Rough figures, taken from calculations and perturbed at random

anatase TiO2 (space group I41/amd), F on O's site next to Nb on Ti's site by approximate HSE06 → pair binding energy for Fermi level at the host's own trapped hole's level (positive means attraction) -0.05 eV
quartz (SiO2) (space group P3221, No. 154), v_O center by approximate HSE06 (remark: at or just beyond a band edge in HSE06) → E(1-/2-) - E_VBM 8.43 eV
HfZrO4 (space group Pc), La on Zr's site next to a vacancy of O, an ordered alloy by approximate HSE06 → E(0/1-) - E_VBM 4.21 eV
β-Si3N4, O_N-O_N by approximate HSE06 → E(2+/0) - E_VBM 2.76 eV